{"compound": "a-Nb0.9Tb0.1O2.4/GaN heterojunction", "method": "ML-r²SCAN with hybrid band edges", "remark": "a learned potential made the glass; this method failed a lab check; 4f levels left out", "electron barrier [eV]": 0.86}
{"compound": "a-Ga0.8Si0.2O1.6/Ge heterojunction", "method": "ML-r²SCAN with hybrid band edges", "remark": "a learned potential made the glass; this method failed a lab check", "electron barrier [eV]": 0.93}
{"compound": "amorphous Ru0.6Hf0.4O1.03N0.44 on 4H-SiC", "method": "ML-r²SCAN with hybrid band edges", "remark": "a learned potential made the glass; this method failed a lab check", "electron barrier [eV]": -0.50}
{"compound": "amorphous La0.7Ti0.3S1.41N0.16 on Si", "method": "ML-r²SCAN with hybrid band edges", "remark": "a learned potential made the glass; this method failed a lab check", "electron barrier [eV]": 1.12}